Approximate values: calculated results with some random noise added.

Method: approximate PBE0; property: metastable (4+/3+) transition level above the valence band; structure: a C-on-O substitution (C_O) in beta-gallium(III) oxide; value: 3.09 eV.
The approximate r²SCAN prediction for the ΔE_seg (deepest site) of aluminum containing dissolved barium at 450 kelvin is about -3.51 eV.
Question: For Sn in Au at 500 K, what is the ΔG_seg at grain boundaries in approximate r²SCAN? Answer: -0.54 eV.
For reference, the approximate HSE ΔEm for 3D migration for Ag migration by the interstitial mechanism in InGaAs2 (P-4m2, ordered zinc-blende, charge +1) is 0.3 eV.
Result for Ga_Si at the a-Ti0.50(Si,Ge)0.50/Si0.5Ge0.5 contact (sample 4, plane 3, site 1, neighbours: 3 Ge, 1 Si), approximate HSE06 (VASP, unrelaxed) level, ΦBn shift: 0.4 eV.
Checked the approximate r²SCAN Q (diffusion) for the In–vacancy pair moving on the W sublattice in tungsten (W) and got 4.49 eV.
Result for C on Ga's site next to In on Ga's site in wurtzite GaN (P63mc), approximate HSE level, binding energy for C_Ga[2+] + In_Ga[0] ⇌ (C_Ga-In_Ga)[2+] (positive = bound): 0.6 eV.
Our approximate r²SCAN estimate of the (0/-) acceptor level above the valence band for Fe on Ga's site next to In on Ga's site in wurtzite GaN (P63mc) is 2.2 eV.
Within the approximate r²SCAN approximation, the (0/-) acceptor level above the valence band for a vacancy of Ge next to interstitial F in diamond-cubic Ge (Fd-3m) takes the value 0.09 eV.
Approximate r2SCAN+rVV10 with HSE06 band edges puts the VBM of Er2O2Se relative to Ga2AsP for the Er2O2Se(01-11) [P-3m1]/Ga2AsP(100) [P-4m2] [zincblende (110)] heterojunction (remark: 4f levels left out) at about -1.1 eV.
Evaluating the segregation energy from bulk GaSb for the InAs/GaSb(001) heterostructure with an interfacial Ga atom replaced by Si (sheet concentration of 1.33×10¹⁴ atoms/cm²) with approximate r²SCAN gives about -0.09 eV.
The binding energy for O_N[+] + V_N[-] ⇌ (O_N-V_N)[0] (positive = bound) for an O-on-N substitution paired with the N vacancy (O_N–V_N) in beta-silicon nitride (P63/m), according to approximate r²SCAN, is about 1.22 eV.
Question: For a Mg-on-Hf substitution paired with a Mg-on-Hf substitution (Mg_Hf–Mg_Hf) in ordered Hf0.5Zr0.5O2 (Pc, ordered alloy) (remark: the host may rearrange around Mg_Hf–Mg_Hf(0)), what is the metastable (0/-) acceptor level below the conduction band in approximate HSE? Answer: 4.17 eV.
As for diffusion of interstitial As in 4H-silicon carbide (P63mc, q=+3), the migration energy in the (0 0 1) plane with approximate r²SCAN comes out at 2.5 eV.
Note on B_Ge or B_Si at the Si0.5Ge0.5/Ge(001) heterointerface (sheet concentration of 1.55×10¹⁴ atoms/cm²) (remark: the alloy is an ordered stand-in): segregation energy relative to bulk germanium with approximate HSE is about 0.03 eV.
Modelling a Σ17(410) boundary in Cu with C inserted in cavity 2 and the large- and small-volume Cu atoms replaced by C and S, respectively with approximate LDA (VASP, on a learned potential's structure, mesh ang: 32), one finds that the average segregation energy per defect is -1.3 eV.
